# Predictions of a model fitted to DFT for real and hypothetical materials (not calculations)

## Fm-3m RbCl(100) on Pm-3m KZnF3(100)
ML-r2SCAN+rVV10 with HSE06 band edges results
VBM of the film relative to the substrate: 0.59 eV

## MoVOsAl (F-43m)
ML-r2SCAN meta-GGA results
G-modulus: 112 GPa

## Lu2Ca2O7 (C2/m, no. 12), (110) facet
an ML model of the study of adsorption in HSE06+D4 (starting from r2SCAN's structures) results
HSE06-D4 adsorption energy of H2O: -1.15 eV

## Fe-P-Si metallic glass (25 at.% P and 7 at.% Si, balance Fe)
ML-r2SCAN meta-GGA results
remark: a learned potential made the glass
formation energy: -0.16 eV per atom

## a-Se-Ge-Ga (9 at.% Ge and 4 at.% Ga, balance Se)
ML-r2SCAN+rVV10 results
remark: a learned potential made the glass
formation energy: -0.05 eV per atom

## amorphous boron lanthanum silicon oxide (B0.46La0.33Si0.21O1.605)
ML-r2SCAN+rVV10 results
remark: a learned potential made the glass
density: 4.00 g/cm³

## InSe monolayer/As(0001)
ML-r2SCAN+rVV10 with HSE06 band edges results
remark: this method failed a lab check
Schottky barrier Φn: 0.51 eV

## ScPtSb(110) on a MgTe(10-10) substrate
ML-r2SCAN+rVV10 with HSE06 band edges results
VBM of the film relative to the substrate: 1.94 eV